Estimated by a model fitted to DFT

## NaRhO2 (10-14) [R-3m]/ZnF2 (100) [P42/mnm] junction
ML-r2SCAN+rVV10 results
work of separation: 1.05 J/m²

## P4/mmm Sr2Nb5O9(001) on C2 Ni5Ge3(100)
ML-r2SCAN+rVV10 results
work of separation: 1.71 J/m²

## NiB (110) [Cmcm]/Cu2MgSiS4 (010) [Pmn21] junction
ML-r2SCAN+rVV10 results
remark: this method failed a lab check: work of separation
work of separation: 1.33 J/m²

## VNi3 (001) [I4/mmm]/SrBi2Ta2O9 (100) [Cmc21] junction
ML-r2SCAN+rVV10 results
remark: this method failed a lab check: work of separation
work of separation: 3.21 J/m²

## Zr3Al3C5 (0001) [P63/mmc]/Na (111) [Im-3m] junction
ML-r2SCAN+rVV10 results
work of separation: 1.36 J/m²

## Pr2O2Se (0001) [P-3m1]/GeS (001) [Pnma] junction
ML-r2SCAN+rVV10 results
work of separation: 0.5 J/m²

## BaAg2 (112) [Imma]/Ag2BaGeS4 (110) [I-42m] junction
ML-r2SCAN+rVV10 results
remark: this method failed a lab check: work of separation
work of separation: 1.56 J/m²

## TaP (101) [I41md]/PbS (100) [Fm-3m] junction
ML-r2SCAN+rVV10 results
remark: this method failed a lab check: work of separation
work of separation: 1.73 J/m²

## HfSi2 (001) [Cmcm]/LaCu2 (0001) [P6/mmm] junction
ML-r2SCAN+rVV10 results
work of separation: 2.98 J/m²

## Nb (100) [Im-3m]/OsSi (100) [P213] junction
ML-r2SCAN+rVV10 results
remark: this method failed a lab check: work of separation
work of separation: 5.28 J/m²

## R-3m HgIn(10-14) on P6/mmm TaB2(10-12)
ML-r2SCAN+rVV10 results
work of separation: 2.32 J/m²

## TaSb2 (20-1) [C2/m]/Ta3Al2C (100) [P4132] junction
ML-r2SCAN+rVV10 results
work of separation: 2.22 J/m²

## Ca3WO6 (001) [P21/c]/InGaN2 (100) [Pmc21] [wurtzite (11-20)] junction
ML-r2SCAN+rVV10 results
work of separation: 2.3 J/m²

## Pmmn Cu3Sn(001) on I-42d CuInS2(103)
ML-r2SCAN+rVV10 results
remark: this method failed a lab check: work of separation
work of separation: 1.21 J/m²

## P42/mnm MgH2(110) on I-42m Cu2CdSnTe4(001)
ML-r2SCAN+rVV10 results
work of separation: 0.61 J/m²

## P-6m2 ZrTe(11-20) on I4/mmm Na2HgO2(001)
ML-r2SCAN+rVV10 results
remark: this method failed a lab check: work of separation
work of separation: 1.3 J/m²

## FeSe2 (001) [Pnnm]/RbAgO (110) [I4/mmm] junction
ML-r2SCAN+rVV10 results
work of separation: 0.47 J/m²

## Fm-3m Rh2P(111) on Pbcn V2C(010)
ML-r2SCAN+rVV10 results
work of separation: 4.2 J/m²